Approximate values from a learned model (not simulated directly):

Within ML-r2SCAN+rVV10, cubic TbMg (100) on a tetragonal AgGaS2 (103) substrate (remark: this method failed a lab check) is found to have an ideal work of separation (W_sep) of 3.40 J/m². Within an ML model of a learned potential, amorphous Al53Si27Mg14Ti6 oxide is found to have a density ρ of 2.71 g/cm^3. Within ML-r2SCAN, monoclinic Na3LiZn2Ge2S8 (C2/c) (at a temperature of 300 K) is found to have an isotope-pure lattice thermal conductivity (LTC) of 0.79 W/m·K. a (102)-oriented monoclinic CaLa2HfO6 surface (P2_1/c) was studied in ML-r2SCAN+rVV10, where its E_surf equals 1.38 J/m². tetragonal La4Y5MgAl4Ag3 (P4/mmm) was studied in ML-r2SCAN, where its ΔH_f equals -0.32 eV per atom. Within ML-r2SCAN, a (130)-oriented tetragonal SiAl4C4 surface (I4/m) is found to have an ionization potential (IP) of 4.32 eV. Ge with an a-B0.9Sc0.1O1.5 overlayer was studied in ML-r2SCAN with hybrid band edges (remark: a learned potential made the glass; this method failed a lab check), where its CBO (B0.9Sc0.1O1.5 relative to Ge) equals 4.69 eV. Within ML-r2SCAN, tetragonal Ir2ZnGe (P4/mmm) is found to have a G-modulus of 68 GPa. Within ML-r2SCAN+rVV10, Ir (110)/1L BiOCl is found to have an unrelaxed separation energy per unit area of 0.78 J/m². Within ML-r2SCAN, monoclinic Ca2N2Te (C2/c) is found to have a K_0 of 50.5 GPa. Within ML-r2SCAN, Al2SnPbO7 (P-31m) is found to have a G-modulus of 91 GPa. Within ML-r2SCAN+rVV10 with HSE06 band edges, Cl on S's site in PbS (Fm-3m) (in the growth that favours it most) (remark: further charges may be stable) is found to have a formation energy for E_F in the middle of the band gap of -0.07 eV. Within ML-r2SCAN on a learned potential's paths, Ca vacancy migration in rhombohedral Ca2Hf7O16 (R-3) (ion charge: 2, path: the easiest) is found to have a migration barrier of 1.35 eV. Within ML-r2SCAN, monoclinic Li3Tl3Cu2Sc2S10 (C2) is found to have an estimated bandgap energy of 0.63 eV. Within ML-r2SCAN and HSE06, cubic Ca4V6O19 (I23) is found to have a static dielectric constant of 24.8. The (111) surface of DyRu3B (Pm-3m) was studied in ML-r2SCAN, where its E_vac − E_F equals 4.42 eV. Within ML-r2SCAN with HSE06 band edges, LaH2 on top of AlGaN2 (000-1) (remark: this method failed a lab check) is found to have a Schottky barrier Φ_n of 1.98 eV. a (010)-oriented orthorhombic Sc2Pd2Ge3 surface (Cmcm) was studied in ML-r2SCAN, where its E_surf equals 1.18 J/m². The (103) surface of K2Cu(HF2)4 (P4/nnc) was studied in ML-r2SCAN, where its ionization potential (IP) equals 6.87 eV. Within ML-r2SCAN+rVV10, monoclinic RbNa2GeF8 (P2/m) (at a temperature of 300 K) is found to have an isotope-pure lattice thermal conductivity (LTC) of 0.98 W/m·K. Within ML-r2SCAN, monoclinic Mg3Ir4Ru2 (C2/m) is found to have a plasma frequency ω_p of 3.49 eV. a (001)-oriented tetragonal Y4RuIr3 surface (I4/mmm) was studied in an ML model of the study of adsorption in HSE06+D4 (starting from r2SCAN's structures), where its energy change on sulfur adsorption using the HSE06 hybrid functional with Grimme's D4 dispersion equals -3.31 eV. Within ML-r2SCAN, tetragonal Sr2Ba4Al3Si (P-4m2) is found to have a plasma frequency ω_p of 1.85 eV. Ba4As2Se (I-42d) was studied in ML-r2SCAN+rVV10, where its effective mass (holes) equals 0.88 m0.